Within ML-r2SCAN+rVV10, Sc3GaTe6 (space group #36) is found to have an electron band mass of 0.71 m_0.

melt-quenched amorphous Si–Al–Ca–O–N (24.8 at.% Si, 15.6 at.% Al, 1.7 at.% Ca, 24.3 at.% O and 33.6 at.% N) was studied in ML-r2SCAN+rVV10 (remark: a learned potential made the glass), where its density equals 2.95 g cm⁻³.

Within ML-DFT (r2SCAN), BaScGa2Si2 (space group #194) is found to have a formation energy from the elements of -0.56 eV/atom.

melt-quenched amorphous Ga20Y20O60 was studied in ML-DFT (r2SCAN) (remark: a learned potential made the glass), where its estimated bandgap with tail states equals 3.71 eV.

Within ML-DFT (r2SCAN), Ga6SeF12 (space group #148) is found to have a compression modulus of 43.4 GPa.

Within ML-DFT (r2SCAN), Y2Mn3Si5 (space group #128) is found to have an estimated energy band gap of 0.00 eV.

F/Pd site exchange in Cu2PdF6 (space group #15) (charge: 0) was studied in ML-DFT (r2SCAN), where its total energy change on exchanging the positions of two nearby atoms equals 2.99 eV.

Within ML-r2SCAN+rVV10, monolayer SnSe2 on Co(0001) is found to have a rigid work of separation of 3.30 J/m^2.

Fm-3m Pb(100) on Pm-3m Ba3SnO(110) was studied in ML-r2SCAN+rVV10 (remark: this method failed a lab check), where its work of interfacial separation equals 0.88 J/m^2.

Hf18Al18Ga9Si3AgTe7 (space group #6) was studied in ML-r2SCAN+rVV10, where its G-modulus equals 55 GPa.

NbAuSi (space group Fdd2) was studied in ML-r2SCAN+rVV10, where its estimated energy band gap equals 0.00 eV.

Within ML-DFT (r2SCAN), an amorphous SiO2/HfO2 gate stack with 50% B–50% Tc oxide dipole layer (remark: a learned potential made the glass; this method failed a lab check; the HfO2 is largely crystalline) is found to have a ΔVt of -0.251 V.